Surrogate-model predictions

We ran estimated r2SCAN on migration of the Cd_C–V_C pair in C [#227] (diamond-cubic, charge state +2) and found that its migration barrier is 7.79 eV.
When antimony interstitial migration in Al2O3 [#12] (θ-phase, charge state +3) is calculated with estimated r2SCAN, the migration barrier is 1.68 eV.
When manganese interstitial migration in GaInAs2 [#115] (ordered zinc-blende, charge state +1) is calculated with ML-estimated r2SCAN, the migration barrier is 0.5 eV.
When Ru migration by the interstitial mechanism in ZnO [P63mc] (wurtzite, charge +2) is calculated with ML-estimated HSE06, the migration barrier is 1.65 eV.
When migration of the Sn_C–V_C pair in SiC [#216] (3C, charge state -2) is calculated with ML-r2SCAN, the migration barrier is 5 eV.
We ran ML-r2SCAN on ruthenium interstitial migration in BN [#194] (hexagonal, charge state +1) and found that its migration barrier is 0.51 eV.
When migration of the Cr_Co–V_Co pair in CoSi2 [#225] (fluorite-type) is calculated with estimated r2SCAN, the migration barrier is 2.53 eV.
We ran surrogate r2SCAN on migration of the S_Te–V_Te pair in CdTe (charge state +1) and found that its migration barrier is 1.41 eV.
When palladium interstitial migration in HfO2 [#29] (polar orthorhombic, charge state 0) is calculated with surrogate r2SCAN, the migration barrier is 1.22 eV.
When Mo migration by the interstitial mechanism in Y3Al5O12 [Ia-3d] (garnet, charge 0) is calculated with surrogate HSE06, the migration barrier is 1 eV.
When silver interstitial migration in Cu2O [#224] (cuprite, charge state +2) is calculated with ML-estimated r2SCAN, the migration barrier is 0.42 eV.
We ran ML-estimated r2SCAN on vanadium interstitial migration in Si3N4 [#176] (β-phase, charge state 0) and found that its migration barrier is 0.71 eV.